# Output of a DFT surrogate for known or invented materials (not first-principles results)

Ba2Pt5Zn5 (space group #47), V_Zn (q = 0) center, zinc chemical potential at its upper limit
functional: ML-DFT (r2SCAN)
E_f: 1.23 eV

BaMgSe2 (space group Pnma)
functional: ML-DFT (r2SCAN)
G-modulus: 21.2 GPa

SiTeAt2I4 (space group Pmc21)
functional: ML-rev-vdW-DF2
formation energy from the elements: -0.11 eV atom⁻¹

a-Zr0.57Ba0.18Y0.14Si0.11O1.75
functional: ML-r2SCAN+rVV10
remark: a learned potential made the glass
Young's modulus of elasticity: 96 GPa